All values below are estimates from a machine-learned model of what the named method would give, not calculations or measurements. Some random noise has been added.

The entry for interstitial Fe located at the Si (110)/Ni2Ge boundary (remark: an idealized interface) records the estimated r²SCAN segregation energy per dopant atom as about -2.2 eV.
Checked the estimated HSE binding energy (positive if bound) for neutral defects for interstitial Pt next to interstitial Zr in zinc blende Si₀.₅Ge₀.₅ (an ordered alloy) and got 1.22 eV.
The table lists the estimated r²SCAN segregation energy (energy change on moving the dopant from inside the semiconductor to its most stable interface site) for an interstitial H atom at the Si (001) face beneath a layer of a-CaO (remark: an idealized interface; a learned potential made the glass) as -1.00 eV.
Using estimated HSE, we find that the binding energy (positive if they attract) (between neutral defects) for Sc_i-B_i in hexagonal La2O3 (P-3m1) is 1.63 eV.
Turning to Au (001) deposited over an amount of Ti equivalent to 0.56 ML on TaC (001) (remark: not checked against measurements), the estimated r²SCAN work of adhesion (energy per area to part the interface into relaxed surfaces, leaving the impurity where the energy is lower) amounts to about 1.98 J/m2.
When the complex formed by an interstitial fluorine atom and antimony substituting for arsenic in CuAu-type In0.5Ga0.5As (ordered alloy) is treated with estimated HSE, the binding energy of the complex (isolated defects minus complex) for neutral defects is 0.8 eV.
The predicted interface segregation energy (referenced to the dopant inside the semiconductor, negative if the best interface site attracts it) for an interstitial Mo atom at the Mo3Si/Ge (110) interface (remark: an idealized interface), using estimated r²SCAN, is -2.96 eV.
Modelling an interstitial Hf atom where Zr2Si meets SiGe (110) (remark: an idealized interface) with estimated r²SCAN, one finds that the interfacial segregation energy is -2.5 eV.
Estimated segregation energy (negative when the best interface site is more stable than a site inside the semiconductor) for Sn on the Si sublattice at the interface between TiNi2Ga (relaxed from COD 1522461) and Si (111) (remark: an idealized interface) (estimated r²SCAN): -0.2 eV.
The short answer is that the estimated r²SCAN relaxed work of separation for Sn (100) in contact with KCl (001) across an interface containing 6.9 O atoms per square nanometre (remark: not checked against measurements) is about 0.1 J/m2.
Q: What is the estimated HSE binding energy (positive if they attract) (between neutral defects) for V(O)–Sc(La) in hexagonal lanthanum(III) oxide (P-3m1, #164)? A: 0.82 eV.
